Estimates, from a fitted model

# ML-estimated microhardness [GPa]; ML-estimated thermal conductivity [W m⁻¹ K⁻¹]; ML-estimated average atomic volume [Å³]; ML-estimated formation enthalpy [eV/at.]; ML-estimated melting point [K]
Ag₅Eu₄Ti₃Si₆ | 4.63, 3.73, 20.0, -0.51, 1380
AsFeRh [P4/nmm] | 4.30, 5.9, 13.83, -0.35, 1289
Ti₀.₀₈TePb₀.₉₂ | 0.464, 1.25, 32.6, -0.39, 1117
AuAgTiS₃ | 1.61, 0.51, 19.58, -0.72, 1067
O₆Yb | 2.84, 1.99, 14.47, -1.2, 622
CsCBr₃ | 0.64, 0.58, 34.2, -0.8, 551
CeSiAg | 3.89, 2.36, 22.5, -0.56, 1517
SnMn | 3.36, 8.5, 18.71, -0.09, 1144
Ti₀.₆Hf₀.₄Pt₃ | 4.34, 7.8, 15.22, -0.9, 2144
AgAl₂NaGeSe₆ | 2.80, 0.55, 25.2, -0.79, 1014
NbSb | 3.58, 9.7, 20.7, -0.38, 1944
AlSr₂C [P6₃/mmc] | 2.67, 2.62, 26.8, -0.19, 1319
Cd0.75Hg2.25N1.08 | 1.24, 7.0, 20.0, 0.32, 587
IrCuDySe₃ | 2.59, 1.21, 21.0, -1.0, 1374
Ti0.1Ta0.9C | 30.2, 36.2, 10.94, -0.76, 3747
SiPIr | 15.6, 25.6, 14.78, -0.71, 1822
BMo3 | 16.3, 38.6, 12.90, -0.26, 2480
Ba₀.₂₅Ca₀.₇₅O | 6.0, 4.42, 15.69, -3.2, 2534
ZrVCo2Mo6 | 8.9, 14.4, 15.12, -0.08, 1853
Si4O5 | 13.3, 7.9, 12.83, -2.6, 1207
Ga₂BaGeO₆ | 8.6, 2.66, 13.54, -2.4, 1717
Sn₃Al₂Sr₆As₁₀ | 3.58, 1.09, 27.2, -0.9, 1424
Ir₃YP | 8.5, 11.5, 15.93, -0.80, 2094
NiPd₂ | 1.56, 94, 13.58, -0.04, 1588
Zn₀.₉₅Mn₀.₀₅Te | 1.31, 6.5, 28.2, -0.58, 1397
IrFe₂ | 3.91, 42.5, 13.11, -0.09, 1849
Mn2S2O13 | 2.65, 3.35, 13.86, -1.1, 470
FeSc₂O₄ [Fd3̄m] | 8.6, 5.7, 11.87, -3.2, 2185
Pt₀.₇₅Ni₀.₂₅Sb₀.₅₇Bi₁.₃₅ [Pa3̄] | 4.81, 5.9, 23.7, -0.30, 1036
Bi₂SrRb₂O₅ | 2.66, 1.08, 20.5, -1.8, 1179
Y₂Co₀.₂₅Ni₆.₇₅ | 5.9, 12.9, 14.10, -0.36, 1533
Cd₅O₃ | 3.14, 2.56, 16.13, -0.9, 1092